These calculated values have been blurred a little, so none is exact

Calculations on the Mg_Si–P_Si pair in 4H-SiC in #186 with approximate hybrid DFT (HSE06) yield a pair binding energy for Mg_Si^-1 + P_Si^+1 → (Mg_Si–P_Si)^0 (energy cost of separating the pair) of 0.46 eV. Calculations on the P_N–V_N pair in wurtzite GaN with approximate hybrid DFT (HSE06) yield a pair binding energy for Fermi energy at the conduction band edge (energy cost of separating the pair) of 1.38 eV. With approximate hybrid DFT (HSE06), we obtain for the Fe_Ti–V_O pair in tetragonal SrTiO3 in #140 (remark: sensitive to the host's soft mode; the perfect host can distort, which the reference lacks) a pair binding energy for Fe_Ti^+1 + V_O^+2 + h⁺ → (Fe_Ti–V_O)^+4 (energy cost of separating the pair) of 0.33 eV. With approximate hybrid DFT (HSE06), we obtain for the Te_Si–H_i pair in diamond cubic Si a pair binding energy for Fermi energy at mid-gap (energy cost of separating the pair) of 1.78 eV. With approximate hybrid DFT (HSE06), we obtain for the Li_Zn–V_Ga pair in InGaZnO4 in #10 (an ordered alloy) (remark: Li_Zn–v_Ga(-3) can rearrange into a lower defect; Li_Zn–v_Ga can rearrange into a lower defect; v_Ga(-2) can rearrange into a lower defect; v_Ga can rearrange into a lower defect) a pair binding energy for Li_Zn^-1 + V_Ga^-2 → (Li_Zn–V_Ga)^-3 (energy cost of separating the pair) of -0.19 eV. With approximate hybrid DFT (HSE06), we obtain for the Be_C–Sn_C pair in cubic diamond (C) a (0/-1) CTL above the VBM of 4.57 eV. With approximate hybrid DFT (HSE06), we obtain for the C_As–V_As pair in zincblende GaAs (remark: v_As can rearrange into a lower defect) a pair binding energy for C_As^-1 + V_As^+1 → (C_As–V_As)^0 (energy cost of separating the pair) of 0.13 eV. With approximate hybrid DFT (HSE06), we obtain for Al on Y's site next to Zr on Y's site in cubic Y2O3 in Ia-3 a (0/-1) CTL above the VBM of 5.38 eV.